# Machine-learning estimates for materials that may not exist

Formula  Space group  Case  Method  Remark  Result
film of tetragonal FePt(001) on hexagonal SrCuAs(10$\bar{1}$0)  -  -  ML-r²SCAN+rVV10 with HSE06 band edges  this method failed a lab check  E$_c$ − E$_F$ at the interface 0.7 eV
GaCaBi$_2$  I$\bar{4}$2d, #122  -  ML-r²SCAN+rVV10  -  enthalpy of formation -0.3 eV/atom
KTlFe$_3$S$_2$O$_2$  P$\bar{1}$, #2  Tl$_{\mathrm{Fe}}$ defect  ML-DD-RSH-CAM  further charges may be stable  E(0/+) - E$_{VBM}$ 1.1 eV
Al0.25Ga0.75Sb/In0.0625Ga0.9375Sb on InAs(001)  -  -  ML-HSE06 + SOC  this method failed a lab check  band offset CBM(In$_{0.0625}$Ga$_{0.9375}$Sb) − CBM(Al$_{0.25}$Ga$_{0.75}$Sb) -0.3 eV
Ni2PtO4  Pbam  neutral O vacancy, O-rich  ML-r²SCAN+rVV10  -  formation enthalpy 2.8 eV
LiMgNiAl  F$\bar{4}$3m, #216  -  ML-r²SCAN  -  intraband plasma energy at the r2SCAN level 7.2 eV
CsKIn$_4$O$_7$  P$\bar{3}$1m, #162  -  ML-r²SCAN  -  m$_e$* 0.27 m_0
CaGe6B2Se2S8  P-4  -  ML-HSE  -  estimated E$_g$ 2.2 eV